Estimates for ideal, clean interfaces

When orthorhombic Ni3B (010)/cubic SrCl2 (111) is calculated with estimated r²SCAN+rVV10 (remark: this method failed a lab check: work of separation), the work of separation is 0.97 J/m². When hexagonal ScB2 (0001)/tetragonal CoPt (001) is calculated with estimated r²SCAN+rVV10, the work of separation is 5.84 J/m². We ran estimated r²SCAN+rVV10 on P21/c Pt5Se4(001) on Cmcm YSi(111) and found that its work of separation is 2.12 J/m². When cubic Fe (100)/fcc Rh (100) is calculated with estimated r²SCAN+rVV10, the work of separation is 4.82 J/m². We ran estimated r²SCAN+rVV10 on rhombohedral Bi (0001)/cubic GaAs (111)A (remark: this method failed a lab check: work of separation) and found that its work of separation is 0.67 J/m². We ran estimated r²SCAN+rVV10 on C15 NdPt2 (110)/cubic CsBr (110) (remark: this method failed a lab check: work of separation) and found that its work of separation is 0.73 J/m². We ran estimated r²SCAN+rVV10 on cubic Fe (100)/cubic TmAu (111) and found that its work of separation is 2.78 J/m². We ran estimated r²SCAN+rVV10 on Fd-3m ZnAl2O4(110) on P-4m2 InGaSb2(100) [zincblende (110)] and found that its work of separation is 0.58 J/m². We ran estimated r²SCAN+rVV10 on tetragonal PdHg (101)/monoclinic CuAl (10-1) and found that its work of separation is 2.47 J/m². We ran estimated r²SCAN+rVV10 on hexagonal Hf (10-10)/kagome CoSn (10-10) and found that its work of separation is 3.86 J/m². We ran estimated r²SCAN+rVV10 on P42/n Zr3Si(110) on Fd-3m YIr2(110) and found that its work of separation is 4.88 J/m². When Ni(001) on Nb2C(0001) (anti-CdI2 structure) is calculated with estimated r²SCAN+rVV10 (remark: this method has passed no lab check, and failed one on pairs that react), the work of separation is 5.35 J/m².